Mn₅Ge₃/SiGe(100) Schottky junction
functional: ML-r2SCAN
interface energy E_int: 2.45 J m-2

ZrGa2 on N-terminated diamond(110)
functional: ML-r2SCAN
interface energy E_int: 4.93 J m-2

Ir₂P/α-Ga₂O₃(0001) Schottky junction
functional: ML-r2SCAN
interface energy E_int: 1.28 J m-2

IrSn/diamond(100) Schottky junction
functional: ML-r2SCAN
interface energy E_int: 4.23 J m-2

C₄₉-TiSi₂/InAs(100) Schottky junction
functional: ML-r2SCAN
interface energy E_int: 0.71 J m-2

Cu₃Se₂/InP(100) Schottky junction
functional: ML-r2SCAN
interface energy E_int: 0.26 J m-2

Ni₂Ga₃/AlSb(001) Schottky junction
functional: ML-r2SCAN
interface energy E_int: 0.94 J m-2

ScAu on O-terminated diamond(111)
functional: ML-r2SCAN
interface energy E_int: -6.63 J m-2

ZrGe₂/BAs(110) Schottky junction
functional: ML-r2SCAN
interface energy E_int: 0.82 J m-2

Ni2P on Cd2SeTe(110)
functional: ML-r2SCAN
interface energy E_int: 0.96 J m-2

AuGa₂/ZnO(0001̄) Schottky junction
functional: ML-r2SCAN
interface energy E_int: 0.69 J m-2

Mo/diamond(110) Schottky junction
functional: ML-r2SCAN
interface energy E_int: 3.89 J m-2